Machine-learning estimates, not calculations

- Pm-3m TlBr(110)/Pnma SrZrO3(010) interface: ML-predicted r²SCAN+rVV10 separation work 0.75 J/m^2
- P21/m Nb2Se3(10-1)/P63/mmc Co(10-10) interface: ML-predicted r²SCAN+rVV10 separation work 1.45 J/m^2
- Fm-3m Al(100)/I-4 ZnIn2Se4(100) interface: ML-predicted r²SCAN+rVV10 (remark: this method failed a lab check: work of separation) separation work 0.75 J/m^2
- P63/mmc AuSn(10-11)/F-43m NiMnSb(110) interface: ML-predicted r²SCAN+rVV10 separation work 1.74 J/m^2
- R-3m Y2C(0001)/P6/mmm ScB2(10-11) interface: ML-predicted r²SCAN+rVV10 separation work 2.41 J/m^2
- interface between Mg(0001) and TiAl-ended Ti3AlC(111) (antiperovskite type): ML-predicted r²SCAN+rVV10 (remark: this method has passed no lab check, and failed one on pairs that react) ideal work of separation (W_sep) 2.21 J/m^2
- Fm-3m InTe(111)/R-3m Sr2NBr(10-14) interface: ML-predicted r²SCAN+rVV10 (remark: this method failed a lab check: work of separation) separation work 0.58 J/m^2
- P-3m1 ZrTe2(0001)/R-3m Ti8C5(0001) interface: ML-predicted r²SCAN+rVV10 separation work 2.17 J/m^2
- Pm-3m TbMg(100)/Fm-3m Al(110) interface: ML-predicted r²SCAN+rVV10 separation work 2.45 J/m^2
- P6/mmm NbAu2(10-10)/I4/mmm NbGa3(101) interface: ML-predicted r²SCAN+rVV10 separation work 4.2 J/m^2
- F-43m ZnS(110) on Pmmm KAuO2(001): ML-predicted r²SCAN+rVV10 separation work 0.24 J/m^2
- P-6m2 WC(10-10)/P-4m2 HgCdTe2(001) [zincblende (100)] interface: ML-predicted r²SCAN+rVV10 (remark: this method failed a lab check: work of separation) separation work 0.53 J/m^2
- Pt(001) on RhSi(110) (FeSi structure): ML-predicted r²SCAN+rVV10 (remark: this method has passed no lab check, and failed one on pairs that react) ideal work of separation (W_sep) 4.09 J/m^2
- I4/m Zr5Te4(110)/F-43m ScAuSn(110) interface: ML-predicted r²SCAN+rVV10 (remark: this method failed a lab check: work of separation) separation work 1.31 J/m^2
- R-3 YI3(0001)/Fm-3m LiBr(100) interface: ML-predicted r²SCAN+rVV10 separation work 0.18 J/m^2
- Pnma TiSi(110)/Pm-3m NbO(110) interface: ML-predicted r²SCAN+rVV10 separation work 2.61 J/m^2